Estimated by a model fitted to DFT

{"compound": "silicon carbide (SiC)", "space_group": "F-43m", "system": "migration of the La_Si–V_Si pair, 3C, charge state -2", "method": "estimated r²SCAN", "migration barrier [eV]": 4.25}
{"compound": "titania (TiO2)", "space_group": "I41/amd", "system": "Fe diffusing interstitially, anatase, charge state +2", "method": "ML-predicted r²SCAN", "migration barrier [eV]": 0.83}
{"compound": "zinc telluride (ZnTe)", "space_group": "F-43m", "system": "Si diffusing interstitially, zinc-blende, charge state +2", "method": "ML-predicted r²SCAN", "migration barrier [eV]": 0.7}
{"compound": "zirconium oxide (ZrO2)", "space_group": "P21/c", "system": "vanadium diffusing interstitially, monoclinic, charge state +5", "method": "surrogate HSE06", "migration barrier [eV]": 1.98}
{"compound": "zinc(II) oxide (ZnO)", "space_group": "P63mc", "system": "migration of the La_Zn–V_Zn pair, wurtzite, charge state -1", "method": "estimated r²SCAN", "migration barrier [eV]": 1.57}
{"compound": "GaP", "space_group": "F-43m", "system": "O migration by the interstitial mechanism, zinc-blende, charge -2", "method": "surrogate r²SCAN", "migration barrier [eV]": 1.77}
{"compound": "zinc(II) sulfide (ZnS)", "space_group": "F-43m", "system": "migration of the W_Zn–V_Zn pair, zinc-blende, charge state -1", "method": "ML-estimated r²SCAN", "migration barrier [eV]": 1.82}
{"compound": "aluminum nitride (AlN)", "space_group": "P63mc", "system": "Mn diffusing interstitially, wurtzite, charge state +2", "method": "ML-HSE06", "migration barrier [eV]": 1.97}